Neural-network predictions for known or invented materials (not calculations):

| crystal | theory | remark | work of separation [J/m²] |
|---|---|---|---|
| Fm-3m rubidium bromide (110) deposited on P4$_{2}$/mnm tin dioxide (100), lattice match 4 | ML-r2SCAN+rVV10 | this method failed a lab check | 0.5 |